Neither calculated nor measured, every value below is a machine-learned model's estimate of what the named method would find. Some random noise has been added.

System: Mo at a substitutional site next to a B interstitial defect (Mo_Si–Bᵢ) in Si; functional: surrogate hybrid DFT (HSE06); binding energy Eb (neutral pair from neutral constituents, energy released on pairing): 2.6 eV.
If you need the segregation energy for the TaRh3 (relaxed from COD 1537859)/Ge(110) heterointerface hosting one titanium atom in an interstitial position (remark: an idealized interface), surrogate DFT (r2SCAN) gives -3.1 eV.
In surrogate hybrid DFT (HSE06), the association energy for neutral pair from neutral constituents (positive if bound) associated with the Cl_i–Na_i center in diamond (carbon) is 4.3 eV.
The surrogate r²SCAN+rVV10 data give the work of separation (relaxed separated slabs minus the joined interface, per unit area, with the impurity on its preferred side) for the Re(0001)/molybdenum disilicide-structured MoSi2(001) stack with a sheet density of 1.3e15 sulfur atoms per cm² between the layers (remark: this method has passed no lab check, and failed one on pairs that react) as about 1.5 J/m².
Q: What is the surrogate hybrid DFT (HSE06) binding energy (positive if they attract) (between neutral defects) for a nearest-neighbor Cr_Zn–Pd_Zn pair in zinc-blende ZnS (F-43m, No. 216)? A: 2.0 eV.
The table lists the surrogate DFT (r2SCAN) segregation energy per atom (most stable interface position minus a position inside the semiconductor) for LaGe on SiGe(110) with one chromium atom in an interstitial position at the interface (remark: an idealized interface) as about -1.32 eV.
At the surrogate DFT (r2SCAN) level, the segregation energy (dopant energy at the best interface site minus that inside the semiconductor) for a single platinum interstitial where Ru (hcp) meets Ge(111) (remark: an idealized interface) is -1.5 eV.
